Estimates from a network trained on simulations for known or invented materials (not calculations).

crystal & space group & system & method & remark & result \\
\hline
Bi2OS2 & P4/nmm & interstitial F & an ML model of the study of a defect (r2SCAN+rVV10, against HSE06's band edges, with one trapped carrier's self-interaction removed) & further charges may be stable & defect formation enthalpy at mid-gap EF under the growth conditions most favourable to the defect 1.06 eV \\
glassy Hf0.69Mg0.31O1.69 & - & - & ML-r2SCAN with HSE06's shift & a learned potential made the glass; this method failed a lab check & predicted Tauc optical gap 5.59 eV \\
Nb6C5/α-Ga2O3(11-20) interface & - & - & ML-r2SCAN with HSE06 band edges & this method failed a lab check & Schottky barrier Φn 0.54 eV \\
C19H16O & Cc & (130) surface, from the bulk band edges & ML-HSE06 & - & valence band maximum below the vacuum level 5.64 eV \\
ZnAgSb & P-62m & - & ML-HSE06 & - & predicted energy band gap 0.00 eV \\
P2Se3S & P3m1 & neutral P vacancy, P-rich & ML-r2SCAN+rVV10 & - & ΔEf 1.14 eV \\
Ge & P63/mmc & dilute Hf solute & ML-r2SCAN & - & ΔH_sol (elemental solute reference) 0.80 eV \\
Fe5Ta3 & P4/mmm & (104) slab & an ML model of the study of adsorption in HSE06 (starting from r2SCAN's structures) & - & adsorption energy E_ads of CO calculated with the HSE06 hybrid functional -2.45 eV \\
SnAlH4I & C2/m & - & ML-r2SCAN & - & effective mass of holes 0.95 m₀ \\
TlFeO2 & C2/c & - & ML-r2SCAN+rVV10 & without LO-TO splitting & ω_max(Γ) 705 cm-1 \\
Fm-3m LiF(100) on P63mc ZnO(11-20), fit 3 & - & - & ML-r2SCAN+rVV10 with HSE06 band edges & - & hole barrier from the film into the substrate -3.19 eV \\
Sr0.5Ca0.5SnO3/KNbO3 on Ba0.5Ca0.5HfO3(001) & - & - & an ML model of a dielectric-dependent hybrid with spin–orbit coupling & this method failed a lab check & electron barrier from the first layer into the second layer -0.72 eV \\
glassy Si-C-H-N (26 at.% C, 15 at.% H and 15 at.% N, balance Si, mass density 2.488 g cm⁻³) & - & - & ML-r2SCAN & a learned potential made the glass & dielectric constant κ (static) 9.4 \\
Y3(SeO3)4F & P63mc & - & ML-r2SCAN & - & predicted energy band gap 4.78 eV \\
Os(0001)/SrO-terminated SrTiO3(001) & - & - & ML-r2SCAN+rVV10 & this method failed a lab check & W_sep 0.82 J/m^2 \\
amorphous Si0.6Al0.4O1.1N0.47 on GaN & - & - & ML-r2SCAN with hybrid band edges & a learned potential made the glass; this method failed a lab check & conduction band discontinuity (insulator minus the semiconductor) 3.10 eV \\
VNi2 on AlP(001) & - & - & ML-r2SCAN with HSE06 band edges & this method failed a lab check & Schottky barrier Φn 0.76 eV \\
Pbam Pb3O4(100)/R-3m KPrS2(10-14) interface & - & - & ML-r2SCAN+rVV10 & this method failed a lab check & W_sep 0.69 J/m^2 \\
Al5Pb11O24 & C2 & - & ML-r2SCAN+rVV10 & - & predicted energy band gap 0.93 eV \\
Mg4TiO6 & R-3c & - & ML-r2SCAN0 & - & ε∞ 3.41 \\
Sr2MgTeO6 & C2/m & Li_Mg & ML-r2SCAN with HSE06 band edges & further charges may be stable & acceptor level (0/−) above Ev 0.93 eV \\
AlSI & P21/c & - & ML-HSE06, on the structure from r2SCAN+D4 & - & electronic contribution to the relative permittivity at the HSE06 level 3.86 \\
Y2Sc4Pt2Rh2Au & Pmma & - & ML-r2SCAN & - & G 35.9 GPa \\
BaGa2Si2O8 & C2/c & Al_Ba & ML-DD-RSH-CAM & further charges may be stable & acceptor level (0/−) above Ev 6.31 eV \\